Estimated by a model fitted to DFT

Within ML-predicted HSE06, the F_O-O_Si pair in α-quartz SiO2 (remark: shallow levels aren't counted) is found to have a ε(-1/-3) − E_V of 7.31 eV.

Within surrogate HSE06, a complex of In at a Cu site and Nb in place of one Cu atom in cuprite Cu2O (remark: shallow levels aren't counted) is found to have a thermodynamic +2/+1 level above the valence band of 1.05 eV.

Ca on Ga's site next to a vacancy of Ga in In0.5Ga0.5As, with In and Ga in alternate (001) planes (the real alloy is mostly random) was studied in surrogate HSE06 (remark: shallow levels aren't counted), where its -1/-2 level, VBM-referenced equals 0.23 eV.

A complex of Al on the Hf site and a Cu atom at an interstitial site in ferroelectric orthorhombic HfO2 was studied in ML-HSE06 (remark: shallow levels aren't counted), where its ε(+2/+1) − E_V equals 0.8 eV.

Al at a Zr site paired with P substituting for Zr in monoclinic ZrO2 was studied in estimated HSE06 (remark: shallow levels aren't counted), where its transition level for 0/-2 relative to the VBM equals 4.33 eV.

The first-neighbour pair formed by substitutional Re on the In site and O at an interstitial site in InGaZnO4 in P2/m (an ordered alloy) was studied in surrogate HSE06 (remark: shallow levels aren't counted), where its location of ε(+2/+1) above the valence band edge equals 1.69 eV.

Within estimated HSE06, one C atom in place of a host O atom in the first coordination shell of Li at an interstitial site in bixbyite In2O3 (remark: shallow levels aren't counted) is found to have a transition level above valence band (+1/0) of 2.56 eV.

Br at a site normally held by O paired with the Ga-on-Sn substitution at nearest-neighbour distance in rutile SnO2 was studied in ML-HSE06 (remark: shallow levels aren't counted), where its transition level above valence band (+4/+2) equals 0.26 eV.

A Co atom at an interstitial site beside a Cl interstitial in silicon was studied in ML-estimated HSE06 (remark: shallow levels aren't counted), where its E(+1/0) − E_VBM equals 0.67 eV.

Within ML-predicted HSE06, the first-neighbour pair formed by a single Ti atom replacing Hf and Sr substituting for Hf in Hf0.5Zr0.5O2 in hafnia's polar orthorhombic form, with Hf and Zr in alternate (001) planes (remark: shallow levels aren't counted) is found to have a -2/-3 thermodynamic level (from VBM) of 4.21 eV.

Within estimated HSE06, the C_Al-N_i complex in theta-Al2O3 in C2/m (remark: shallow levels aren't counted) is found to have a 0/-2 ionization level above the VBM of 5.29 eV.

Within surrogate HSE06, the Cd_Ga-N_i pair in wurtzite GaN in P63mc (remark: shallow levels aren't counted) is found to have a thermodynamic +1/0 level above the valence band of 0.96 eV.

Within surrogate HSE06, a nearest-neighbor pair of Re replacing a C atom and O substituting for C in diamond (remark: shallow levels aren't counted) is found to have a ε(0/-1) referenced to the valence band edge of 3.85 eV.

A Cd_Al substitution next to a vacant N site in wurtzite AlN was studied in ML-estimated HSE06 (remark: shallow levels aren't counted), where its (+1/0) level measured from the valence band maximum equals 1.34 eV.

A nearest-neighbor pair of a F_i interstitial and a C interstitial in rhombohedral LaAlO3 was studied in ML-HSE06 (remark: shallow levels aren't counted), where its (-2/-3) level measured from the valence band maximum equals 4.22 eV.

Cl on O's site next to interstitial K in bixbyite Sc2O3 was studied in ML-HSE06 (remark: shallow levels aren't counted), where its +2/0 charge-state transition energy above the VBM equals 4.97 eV.

Within ML-HSE06, a nearest-neighbor pair of a H atom at an interstitial site and a Si_F substitution in fluorite CaF2 (remark: shallow levels aren't counted) is found to have a ε(-1/-3) − E_V of 8.02 eV.

N replacing a Si atom next to Zn on the Si site in SiGe, ordered as zinc blende (the real alloy is random) was studied in ML-HSE06 (remark: shallow levels aren't counted), where its -1/-2 level relative to the VBM equals 1 eV.

Within estimated HSE06, a vacancy of B next to interstitial Fe in cubic BN (remark: shallow levels aren't counted) is found to have a 0/-1 ionization level above the VBM of 2.37 eV.

Within surrogate HSE06, the P_Ge substitutional defect next to S substituting for Ge in germanium (remark: shallow levels aren't counted) is found to have a E(+1/-1) − E_VBM of 0.74 eV.

Within estimated HSE06, Se occupying one O site paired with substitutional Sr on the Hf site at nearest-neighbour distance in HfSiO4 in I41/amd (remark: shallow levels aren't counted) is found to have a +3/+2 level, VBM-referenced of 0.49 eV.

Within ML-estimated HSE06, the Mg-on-Si substitution adjacent to an extra Na atom between lattice sites in 4H-SiC in P63mc (remark: shallow levels aren't counted) is found to have a thermodynamic +1/0 level above the valence band of 0.28 eV.

An extra Cr atom between lattice sites and Hf on the La sublattice on neighbouring sites in hexagonal La2O3 was studied in surrogate HSE06 (remark: shallow levels aren't counted), where its -1/-2 charge-state transition energy above the VBM equals 5.03 eV.

Ti on Mo's site next to interstitial vanadium (V, which isn't a vacancy) in 2H-MoS2 in P63/mmc was studied in ML-estimated HSE (remark: shallow levels aren't counted), where its (0/+) donor level above the valence band equals 0.07 eV.